Properties predicted by machine learning for known or invented materials (not first-principles results):

## amorphous Dy2O3 on InP
ML-r2SCAN with hybrid band edges results
remark: a learned potential made the glass; this method failed a lab check; 4f levels left out
conduction band offset E_c(Dy2O3) − E_c(InP): 2.18 eV

## amorphous Zn0.8Zr0.2O1.2 on GaN
ML-r2SCAN with hybrid band edges results
remark: a learned potential made the glass; this method failed a lab check
conduction band offset E_c(Zn0.8Zr0.2O1.2) − E_c(GaN): -0.05 eV

## Hf2Ta2O9/AlGaAs2 insulator-semiconductor interface
ML-r2SCAN with hybrid band edges results
remark: a learned potential made the glass; this method failed a lab check
conduction band offset E_c(Hf2Ta2O9) − E_c(AlGaAs2): 0.77 eV

## Sc0.6Si0.4O1.7/single-layer WS2 insulator-semiconductor interface
ML-r2SCAN with hybrid band edges results
remark: a learned potential made the glass; this method failed a lab check
conduction band offset E_c(Sc0.6Si0.4O1.7) − E_c(WS2): 2.22 eV

## Ti0.8Nd0.2O1.9/GaSb insulator-semiconductor interface
ML-r2SCAN with hybrid band edges results
remark: a learned potential made the glass; this method failed a lab check; 4f levels left out
conduction band offset E_c(Ti0.8Nd0.2O1.9) − E_c(GaSb): 1.02 eV

## amorphous Hf0.5Sn0.5Se1.22N0.52 on GaN
ML-r2SCAN with hybrid band edges results
remark: a learned potential made the glass; this method failed a lab check
conduction band offset E_c(Hf0.5Sn0.5Se1.22N0.52) − E_c(GaN): 0.58 eV

## Ge0.9In0.1O1.95/GaN insulator-semiconductor interface
ML-r2SCAN with hybrid band edges results
remark: a learned potential made the glass; this method failed a lab check
conduction band offset E_c(Ge0.9In0.1O1.95) − E_c(GaN): 0.45 eV

## Ba0.9Al0.1O1.05/GaN insulator-semiconductor interface
ML-r2SCAN with hybrid band edges results
remark: a learned potential made the glass; this method failed a lab check
conduction band offset E_c(Ba0.9Al0.1O1.05) − E_c(GaN): 0.92 eV